tetragonal Sr$_{3}$ZrSn$_{2}$F$_{18}$ (114) surface (I$\bar{4}$m2, No. 119) by ML-r2SCAN => VBM depth below vacuum 9.1 eV
rhombohedral MgS (0001) surface (R$\bar{3}$m, No. 166) by ML-r²SCAN+rVV10 => VBM depth below vacuum 6.4 eV